ML estimates for possibly hypothetical materials (not simulated directly).

| formula | symmetry | case | theory | remark | result |
|---|---|---|---|---|---|
| GaZn4La2Si3 | P-4m2, No. 115 | (210) slab | ML-DFT-r2SCAN | - | adsorption energy E_ads of H at the r2SCAN level -0.30 eV |
| InAuNi2 | Fm-3m, No. 225 | - | ML-DFT-r2SCAN | - | plasma frequency 6.34 eV |
| La6TeO12 | R-3, No. 148 | (0001) slab | ML-DFT-r2SCAN | - | ionization potential (IP) 5.66 eV |
| In0.9375Ga0.0625As0.9375Sb0.0625/Al0.3125Ga0.6875Sb heterojunction, coherently strained to (001)-oriented In0.0625Ga0.9375Sb | - | - | ML-HSE06 + SOC | this method failed a lab check | conduction band offset of Al0.3125Ga0.6875Sb with respect to In0.9375Ga0.0625As0.9375Sb0.0625 1.15 eV |